Surrogate-model predictions

Ce(001) on TiAl-ended Ti3AlN(001) (antiperovskite structure) / estimated r2SCAN+rVV10 (remark: this method has passed no lab check, and failed one on pairs that react) / work of separation: 2.37 J/m²
Pm-3m YPt3(100) on P-6m2 MoP(10-11) / estimated r2SCAN+rVV10 / work of separation: 4.02 J/m²
Pm-3m LiTl(100) on Fm-3m LaTe(100) / estimated r2SCAN+rVV10 / work of separation: 0.9 J/m²
trigonal Co2AlSi2(0001) grown on tetragonal Pd4Se(100) / estimated r2SCAN+rVV10 / work of separation: 4.12 J/m²
W(100) (Pm-3n) grown on cubic Mo(110) / estimated r2SCAN+rVV10 / work of separation: 5.89 J/m²
cubic Ni(111) grown on cubic SiC2N4(100) / estimated r2SCAN+rVV10 (remark: this method failed a lab check: work of separation) / work of separation: 0.96 J/m²
Cu3Au(111) on NiSi(210) (MnP structure) / estimated r2SCAN+rVV10 (remark: this method has passed no lab check, and failed one on pairs that react) / work of separation: 2.92 J/m²
Ti(0001)/TiO2(101) (anatase structure) / estimated r2SCAN+rVV10 (remark: this method failed a lab check: a work of adhesion's change between two substrates) / work of separation: 3.26 J/m²